Surrogate-model predictions for known or invented materials (not simulated directly):

Compound  Space group  System  Theory  Remark  Result
β-In0.25Ga1.75O3/β-Al1.5Ga0.5O3, coherently strained to (010)-oriented β-In0.25Ga1.75O3  -  -  an ML model of a dielectric-dependent hybrid+SOC  this method failed a lab check  electron barrier from the first layer into the second 1.58 eV
MgSnP2  I-42d  at 300 K  ML-DFT-r2SCAN  -  isotopically pure lattice thermal conductivity 21.0 W/(m K)
a-Si0.61La0.31Sr0.08O1.765  -  -  ML-DFT-HSE06  a learned potential made the glass  predicted gap with tail states 5.75 eV
Ba2CdSi2O7  C2/c  (110) surface  ML-DFT-r2SCAN  -  ionization energy 5.98 eV
Fe4GaAl3F24  Immm  -  ML-DFT-HSE06  -  electronic permittivity 2.15
GaSc  I-43m  -  ML-DFT-r2SCAN  -  plasma frequency 2.51 eV
a-SiSrOxNy (Si:Sr = 92:8, O:N = 82:18)  -  -  ML-DFT-r2SCAN  a learned potential made the glass  formation energy -2.55 eV/atom
LuCaBaHO3  Pnma  Lu–Ba antisite pair, charge: 0  ML-DFT-r2SCAN  -  energy to exchange two nearby atoms 2.71 eV
Hf2Mn2BiSe2  P1  -  ML-DFT-PBEsol  -  phonon-limited resistivity at 300 K 142 μΩ cm
CoHf24Si8Ge7  Pmm2  -  ML-r2SCAN, quasi-harmonic to first order  -  mean linear thermal expansion at 300 K by r2SCAN 7.9 10⁻⁶/K
CrBr2  C2/m  -  ML-DFT-HSE06  -  electronic permittivity 3.73
InBiTeS2  Pnma  -  ML-DFT-r2SCAN  -  shear modulus 14.8 GPa
I41/amd CaCrO4(100) on a Cmcm La3TaO7(001) substrate  -  -  ML-r2SCAN+rVV10  this method failed a lab check  work of separation 1.00 J/m²
(010)-oriented WCrSr2O6 surface  P21/c  from the bulk band edges  ML-r2SCAN+U  -  ionization energy 4.26 eV
Al0.0625Ga0.9375As0.0625Sb0.9375/GaAs0.75P0.25, coherently strained to (110)-oriented InP  -  -  ML-HSE06+SOC  this method failed a lab check  hole barrier from the first layer into the second 0.74 eV
AgNbCs2Se2S2  Fddd  Nb vacancy defect (Vac_{Nb})  ML-r2SCAN+rVV10 with HSE06 band edges  further charges may be stable  transition level above valence band (0/-1) 1.69 eV
a-In25Se29Te46  -  -  ML-DFT-r2SCAN  a learned potential made the glass  static dielectric constant 24.7
Pnma TiSi(110)/Cmc21 Si2N2O(010) contact  -  -  ML-r2SCAN+rVV10 with HSE06 band edges  this method failed a lab check  electron barrier 3.85 eV
(110)-oriented Al2CdTe4 surface  I-4  -  an ML model of the study of adsorption in HSE06+D4 (starting from r2SCAN+rVV10's structures)  -  adsorption energy of O by HSE06+D4 0.23 eV
ScCu/CdSe(000-1) Schottky junction  -  -  ML-DFT-r2SCAN  -  interface energy -1.38 J/m²
RuB2/GaAs(100) Schottky junction  -  -  ML-r2SCAN with HSE06 band edges  this method failed a lab check  electron barrier 0.60 eV
Ga2CuAgO4  P-6m2  Li incorporated on the O sublattice (Li_{O})  ML-DFT-HSE06  further charges may be stable  transition level above valence band (+1/0) 1.11 eV
Fm-3m Au(111)/Immm K2PtS2(011) contact  -  -  ML-r2SCAN+rVV10 with HSE06 band edges  this method failed a lab check  electron barrier 1.46 eV
I4/mmm Pt2Si(112) on Fm-3m GeTe(100)  -  -  ML-r2SCAN+rVV10  this method failed a lab check  work of separation 1.43 J/m²